Calculated results with some random noise added

When the nearest-neighbour pair of a single Sr atom replacing Hf and an interstitial Li atom in monoclinic HfO2 in P21/c is calculated with approximate HSE06 (remark: the host may rearrange around Sr_Hf(0)), the binding energy (positive if they attract) (between neutral defects) is 3.71 eV.